Estimated by a model fitted to DFT

Q: What does surrogate HSE06 give for C on the O sublattice adjacent to Sr at a site normally held by La in A-La2O3 (remark: shallow levels aren't counted)?
A: The position of the -2/-3 level above the VBM is 3.93 eV.